BaSr2SnS4 [Imma] was studied in ML-r²SCAN and r²SCAN+rVV10, where its electronic permittivity equals 5.7.
Bi6 Ca4 O12 Te1 [R3, no. 146] was studied in ML-r²SCAN, where its electronic permittivity equals 5.2.
Within ML-r²SCAN+U and HSE06, FeScF6 [R-3] is found to have an electronic permittivity of 2.3.
B1 S6 Sb3 [P2<sub>1</sub>/m, no. 11] was studied in ML-HSE06, where its electronic permittivity equals 8.
Within ML-HSE06, Ca8V4Si2O23 [P1] is found to have an electronic permittivity of 3.1.
Be6CdGe3S11 [P4bm] was studied in ML-HSE06, on the structure from r²SCAN+rVV10, where its electronic permittivity in HSE06 equals 5.7.
As1 B1 Ni3 O7 [Pna2<sub>1</sub>, no. 33] was studied in ML-r²SCAN, where its electronic permittivity by r2SCAN equals 3.9.
Within ML-HSE06, K2NbF7 [F-43m] is found to have an electronic permittivity of 2.0.